ZnZrNb2O8 (P2), Cu dopant on an O site, defect formation energy minimized over growth conditions
functional: ML-r2SCAN with HSE06 band edges
remark: further charges may be stable
energy of defect formation with the Fermi level at the gap centre: 1.30 eV

ordered PbZr0.8Ti0.2O3 (Cm), Mn dopant on a Ti site, defect formation energy minimized over growth conditions
functional: ML-r2SCAN with HSE06 band edges
remark: further charges may be stable
energy of defect formation with the Fermi level at the gap centre: 0.08 eV